Estimates, from a fitted model

# ML-estimated volume per atom [Å³]; ML-estimated Young's modulus [GPa]
ZrH14PdN3F11, 9.12 31.7
DyBRu3, 14.32 221
Ce-Nd compound Ce0.9Nd0.1, 33.3 35.0
Ca3Sr4B3O9F5, 13.43 96
Fe2.88SiRu0.12, 11.43 213
KSrP2O6F, 14.78 60
iridium magnesium silicide (Ir3MgSi), 14.35 256
Sm3Si2Br3O7, 17.08 95
praseodymium cadmium nickel oxide (Pr2CdNiO5), 13.43 145
aluminum tin sulfide (Al2Sn2S5) (Pna21), 23.4 45.0
ZrB2Ag, 12.25 263
PrSiSe, 23.7 106
Br6N5O5Ru2Sn, 24.6 19.1
strontium magnesium bromide (Sr2Mg7Br18), 29.0 26.9
La3SbAs10O30, 13.98 85
Li2PdAg, 14.44 58
CoGa2Se4, 23.3 62
WP0.96O0.04, 14.37 313
CoAgH4SO6F, 10.15 41.7
rubidium barium gallium fluoride (RbBa2Ga2F11), 15.10 59
Cr10S12(SiS4)3, 17.85 96
Zr-Pb compound Zr3Pb, 22.6 105
gadolinium yttrium ruthenium oxide (Gd1.8Y0.2Ru2O7) (Fd-3m), 12.11 206
CuC2NCl2.85F0.15, 19.60 15.2
K9Ru4Pt6Pb3, 28.2 38.0
barium manganese aluminum oxide (Ba3MnAl2O9), 14.18 126
CdYAuSe3, 25.0 50.1
La-Cu compound LaCu3 (P-3m1), 18.45 69
N5NaO2Tl, 15.25 25.8
FeS2N5, 16.11 33.1
KCsTiF6, 17.23 34.0
CoH22S2C2N2O14, 8.85 27.4